# Approximate values from a learned model (not first-principles results)

Crystal & Symmetry & Method & Hole mass [m_e] \\
\hline
LiYbFeF6 & P-1 & ML-r2SCAN+U & 25.7 \\
C10H24N2O2 & P21 & ML-r2SCAN+rVV10 & 10.5 \\
Bi$_{2}$Cu$_{2}$K$_{3}$Rb & No. 6 & ML-r2SCAN+rVV10 & 2.36 \\
GaHo$_{3}$SiSe$_{7}$ & No. 63 & ML-r2SCAN & 1.01 \\
CaMoO3(GeO3) & P-1 & ML-r2SCAN & 5.5 \\
tristrontium tungstate (Sr$_{3}$WO$_{6}$) & No. 202 & ML-r2SCAN & 6.4 \\
In$_{7}$AlMg$_{8}$O$_{20}$ & No. 11 & ML-r2SCAN & 3.3 \\
Ge14TeSe4O9 & P1 & ML-r2SCAN+rVV10 & 1.01 \\
PdMgLi$_{2}$O$_{4}$ & No. 10 & ML-r2SCAN & 2.16 \\
Sr$_{2}$BaK$_{6}$Br$_{12}$ & No. 8 & ML-r2SCAN+rVV10 & 5.7 \\
Cu$_{3}$Ce$_{3}$Te$_{2}$S$_{4}$ & No. 2 & ML-r2SCAN & 11.2 \\
Ce$_{2}$RbCs$_{3}$Se$_{6}$ & No. 12 & ML-r2SCAN+rVV10 & 2.87 \\
Pa$_{2}$ThO$_{7}$ & No. 166 & ML-r2SCAN & 1.61 \\
KSmS2 & R-3m & ML-r2SCAN+rVV10 & 0.97 \\
Cs$_{3}$BiP$_{2}$O$_{8}$ & No. 164 & ML-r2SCAN & 2.96 \\
S$_{11}$H$_{16}$O$_{6}$ & No. 4 & ML-r2SCAN+rVV10 & 8.3 \\